Estimates for ideal, clean interfaces

Task: estimate the ML-r²SCAN+rVV10 result for the Na(110)/cubic TaN(100) interface.
Answer: work of separation 0.67 J/m^2

Q: What does ML-r²SCAN+rVV10 give for the NbAu₂(11-20)/Ir₂P(100) interface?
A: The work of separation is 5.21 J/m^2.

Task: estimate the ML-r²SCAN+rVV10 result for the Na(100)/TiO₂(100) [P4₂/mnm] interface (remark: this method failed a lab check: work of separation).
Answer: work of separation 1.14 J/m^2

Task: estimate the ML-r²SCAN+rVV10 result for the Sn(101)/InTe(100) interface.
Answer: work of separation 0.76 J/m^2

Q: What does ML-r²SCAN+rVV10 give for the Hf-terminated SrHfO₃(010) (orthorhombic perovskite type)/CuPd(110) interface (remark: this method failed a lab check: a work of adhesion's change between two substrates)?
A: The work of separation is 1.39 J/m^2.

Task: estimate the ML-r²SCAN+rVV10 result for Aea2 Si2CN4(100) on Pna21 BeSiN2(010).
Answer: work of separation 2.45 J/m^2

Q: What does ML-r²SCAN+rVV10 give for the NbGa₃(001)/Ag(110) interface?
A: The work of separation is 2.02 J/m^2.

Q: What does ML-r²SCAN+rVV10 give for the YNi₂(100)/TaC(100) interface?
A: The work of separation is 2.87 J/m^2.